Estimates, from a fitted model

Ca3Ir2O7 datasheet
ML-estimated band gap (typ.): 0.28 electron-volts
Ga0.92Al0.08As has an ML-estimated band gap of 1.69 eV.
Se0.94Te0.06 is described by an ML-estimated forbidden gap of 0.39 electron-volts.
AsMg has an ML-estimated bandgap of 1.47 eV at room temperature.
The room-temperature ML-estimated bandgap of Bi1.95I0.05Se3 is 0.61 eV.
It is well established that the ML-estimated band gap of Cd0.75Zn0.25Te is 1.53 eV.
Importantly, the ML-estimated forbidden gap of AlGe2As is 0.75 electron volts.
We note that RbZn2BS0.2Br1.8O3 has an ML-estimated energy gap of 5.4 electron-volts.